Output of a DFT surrogate (not first-principles results)

MoSi$_{2}$(110) with a Re(0001) overlayer / ML-r2SCAN+rVV10 (remark: this method failed a lab check) / work of interfacial separation per unit area: 4.95 J m-2
N-terminated Ta$_{2}$N(11$\bar{2}$1) with a Sn(100) overlayer / ML-r2SCAN+rVV10 (remark: this method failed a lab check) / work of interfacial separation per unit area: 1.21 J m-2
MoN(0001) with a Pt(001) overlayer / ML-r2SCAN+rVV10 (remark: this method failed a lab check) / work of interfacial separation per unit area: 3.30 J m-2
Bi(0001) on Al2SiO5(101) (andalusite structure) / ML-r2SCAN+rVV10 (remark: this method failed a lab check) / work of interfacial separation per unit area: 0.28 J m-2
MoN-terminated MoN(11$\bar{2}$0) with a RuAl(110) overlayer / ML-r2SCAN+rVV10 (remark: this method failed a lab check) / work of interfacial separation per unit area: 3.83 J m-2
YB$_{2}$(10$\bar{1}$1) with an Ir(111) overlayer / ML-r2SCAN+rVV10 (remark: this method failed a lab check) / work of interfacial separation per unit area: 3.99 J m-2
α-cristobalite-structured SiO$_{2}$(111) with a NiAl(110) overlayer / ML-r2SCAN+rVV10 (remark: this method failed a lab check) / work of interfacial separation per unit area: 0.66 J m-2
Au(001) on AlF3(11−20) (rhombohedral trifluoride structure) / ML-r2SCAN+rVV10 (remark: this method failed a lab check) / work of interfacial separation per unit area: 0.26 J m-2
Al(111) on HfN(001) (rock salt structure) / ML-r2SCAN+rVV10 (remark: this method failed a lab check) / work of interfacial separation per unit area: 2.03 J m-2
AlF$_{3}$(11$\bar{2}$0) with a Li(110) overlayer / ML-r2SCAN+rVV10 (remark: this method failed a lab check) / work of interfacial separation per unit area: 0.85 J m-2
MgF$_{2}$(100) with an Au(111) overlayer / ML-r2SCAN+rVV10 (remark: this method failed a lab check) / work of interfacial separation per unit area: 0.29 J m-2
Al(111) on ZrSiO4(101) (zircon structure) / ML-r2SCAN+rVV10 (remark: this method failed a lab check) / work of interfacial separation per unit area: 1.15 J m-2
Ga(010) on CaO(110) (rock salt structure) / ML-r2SCAN+rVV10 (remark: this method failed a lab check) / work of interfacial separation per unit area: 1.49 J m-2
YPO$_{4}$(100) with a V(110) overlayer / ML-r2SCAN+rVV10 (remark: this method failed a lab check) / work of interfacial separation per unit area: 1.26 J m-2
Ti-terminated Ti$_{3}$SiC$_{2}$(0001) with a Co(0001) overlayer / ML-r2SCAN+rVV10 (remark: this method failed a lab check) / work of interfacial separation per unit area: 4.95 J m-2
Mo(110) on Ta-ended TaN(10−11) (tungsten carbide structure) / ML-r2SCAN+rVV10 (remark: this method failed a lab check) / work of interfacial separation per unit area: 4.74 J m-2
HfGeO$_{4}$(001) with an In(101) overlayer / ML-r2SCAN+rVV10 (remark: this method failed a lab check) / work of interfacial separation per unit area: 0.46 J m-2
Ta-terminated TaB$_{2}$(0001) with a Co(0001) overlayer / ML-r2SCAN+rVV10 (remark: this method failed a lab check) / work of interfacial separation per unit area: 5.38 J m-2
Co(0001) on TiO2(110) (rutile structure) / ML-r2SCAN+rVV10 (remark: this method failed a lab check) / work of interfacial separation per unit area: 1.41 J m-2
MoSi$_{2}$(001) with an Os(0001) overlayer / ML-r2SCAN+rVV10 (remark: this method failed a lab check) / work of interfacial separation per unit area: 4.83 J m-2
MoB(112) with a Bi(0001) overlayer / ML-r2SCAN+rVV10 (remark: this method failed a lab check) / work of interfacial separation per unit area: 1.17 J m-2
ZnGa$_{2}$O$_{4}$(001) with a Pt$_{3}$Sn(111) overlayer / ML-r2SCAN+rVV10 (remark: this method failed a lab check) / work of interfacial separation per unit area: 1.23 J m-2
Ba(110) on N-ended TaN(11−21) (ε-TaN structure) / ML-r2SCAN+rVV10 (remark: this method failed a lab check) / work of interfacial separation per unit area: 1.95 J m-2
Os(0001) on TiSi-ended Ti5Si3(10−11) (Mn5Si3 structure) / ML-r2SCAN+rVV10 (remark: this method failed a lab check) / work of interfacial separation per unit area: 4.60 J m-2
Sc$_{2}$O$_{3}$(110) with an Au(111) overlayer / ML-r2SCAN+rVV10 (remark: this method failed a lab check) / work of interfacial separation per unit area: 0.87 J m-2
LaGaO$_{3}$(120) with a Pb(001) overlayer / ML-r2SCAN+rVV10 (remark: this method failed a lab check) / work of interfacial separation per unit area: 0.47 J m-2
IrO$_{2}$(101) with a Sn(100) overlayer / ML-r2SCAN+rVV10 (remark: this method failed a lab check) / work of interfacial separation per unit area: 1.98 J m-2
Ti-terminated Ti$_{3}$AlC$_{2}$(0001) with a K(110) overlayer / ML-r2SCAN+rVV10 (remark: this method failed a lab check) / work of interfacial separation per unit area: 1.08 J m-2
Mo-terminated Mo$_{2}$B(001) with an AgMg(110) overlayer / ML-r2SCAN+rVV10 (remark: this method failed a lab check) / work of interfacial separation per unit area: 2.99 J m-2
Pb(111) on Ti2N(111) (anti-rutile structure) / ML-r2SCAN+rVV10 (remark: this method failed a lab check) / work of interfacial separation per unit area: 1.53 J m-2
WSi-terminated W$_{5}$Si$_{3}$(110) with a CuPd(110) overlayer / ML-r2SCAN+rVV10 (remark: this method failed a lab check) / work of interfacial separation per unit area: 4.30 J m-2
C-terminated WC(0001) with a V(110) overlayer / ML-r2SCAN+rVV10 (remark: this method failed a lab check) / work of interfacial separation per unit area: 6.59 J m-2